# Predictions of a model fitted to DFT for materials that may not exist

Calculations on Co<sub>3</sub>P<sub>3</sub>Se<sub>4</sub>O<sub>9</sub> in #194 with ML-r²SCAN+rVV10 yield a m<sub>h</sub>* of 6.5 m_e.
With ML-r2SCAN meta-GGA, we obtain for SnSrO<sub>2</sub> in #88 a high-frequency dielectric constant ε<sub>∞</sub> (r2SCAN) of 4.67.